tetragonal Hf₅Ge₂Si₃O₂₀ (I4₁/amd); ML-DFT-HSE06; predicted VBM–CBM gap: 6.7 eV
trigonal CrKTeO₆ (P-3); ML-DFT-HSE06; predicted VBM–CBM gap: 2.7 eV
monoclinic ScKAs₂S₇ (C2); ML-DFT-HSE06; predicted VBM–CBM gap: 2.8 eV
orthorhombic SiO (Pmmn); ML-HSEsol; predicted VBM–CBM gap: 1.0 eV
orthorhombic NiSrO₂ (Pnma); ML-DD-RSH-CAM with spin-orbit coupling; predicted VBM–CBM gap: 4.8 eV
tetragonal Sn₆Fe₅Zn₃Be₃As₁₃ (P-4m2); ML-DFT-HSE06; predicted VBM–CBM gap: 0.0 eV
C16H14N4O (P21); ML-G0W0 with spin-orbit coupling; predicted VBM–CBM gap: 4.9 eV
monoclinic HgV₃P₄O₁₄ (P2₁/c); ML-DFT-HSE06; predicted VBM–CBM gap: 1.7 eV
monoclinic Au₉Os₂Lu₃SrO₂₄ (Pc); ML-HSE06+D3; predicted VBM–CBM gap: 1.7 eV
V6O13 (C2/m); ML-DFT-HSE06; predicted VBM–CBM gap: 0.2 eV
cubic SnAs₂F₁₂ (Fd-3m); ML-HSE06+D3; predicted VBM–CBM gap: 5.7 eV
orthorhombic CrTm₂S₄ (Pca2₁); ML-HSE06+D3 (remark: 4f levels left out); predicted VBM–CBM gap: 1.1 eV
Cd2GeSiP4 (I-4); ML-DD-RSH-CAM with spin-orbit coupling; predicted VBM–CBM gap: 2.1 eV
rhombohedral C₁₃H₁₆N₄O₇ (R32); ML-DFT-HSE06; predicted VBM–CBM gap: 4.0 eV
Ra2ScO4 (I4/mmm); ML-DFT-HSE06; predicted VBM–CBM gap: 0.0 eV
triclinic C₁₀H₉Br₂N₃Zn (P-1); ML-DFT-HSE06; predicted VBM–CBM gap: 3.3 eV
triclinic SnCdAg₂Te₃Se (P1); ML-DFT-HSE06; predicted VBM–CBM gap: 0.8 eV
triclinic Mg₇SnAg₁₆Ge₈Se₃₂ (P1); ML-HSEsol; predicted VBM–CBM gap: 1.2 eV
monoclinic Rh₄LaO₈ (C2/m); ML-DFT-HSE06; predicted VBM–CBM gap: 0.6 eV
monoclinic GdKRb₂I₆ (C2); ML-DFT-HSE06; predicted VBM–CBM gap: 4.2 eV
triclinic Hf₁₅SiO₃₂ (P1); ML-G0W0 with spin-orbit coupling; predicted VBM–CBM gap: 6.3 eV
orthorhombic VCaKO₄ (Pnma); ML-DFT-HSE06; predicted VBM–CBM gap: 5.4 eV
monoclinic CH₇N₃O₄S (P2₁/c); ML-DFT-HSE06; predicted VBM–CBM gap: 7.2 eV
trigonal Bi₁₀In₃Zn₃Zr₄Ba₅ (P-31m); ML-GW (G0W0@HSE06); predicted VBM–CBM gap: 0.2 eV
SiMo2O6F4 (Pc); ML-DFT-HSE06; predicted VBM–CBM gap: 4.0 eV
rhombohedral ZnSrPBr (R-3m); ML-DFT-HSE06; predicted VBM–CBM gap: 1.7 eV
IrIn3Al8Sb12 (P1); ML-DFT-HSE06; predicted VBM–CBM gap: 0.5 eV
orthorhombic Cd₂ZnMgSe₄ (P2₁2₁2); ML-DD-r²SCANH with spin-orbit coupling; predicted VBM–CBM gap: 2.6 eV
hexagonal BeMgC (P6₃/mmc); ML-DD-RSH-CAM; predicted VBM–CBM gap: 1.5 eV
orthorhombic HgNaSBr (Pmma); ML-DD-r²SCANH with spin-orbit coupling; predicted VBM–CBM gap: 4.1 eV
monoclinic CdTl₂MgCsFrF₈ (C2/m); ML-DFT-HSE06; predicted VBM–CBM gap: 5.3 eV
monoclinic Mn₆Ge₅Te₃Se₁₅ (Pm); ML-DFT-HSE06; predicted VBM–CBM gap: 0.0 eV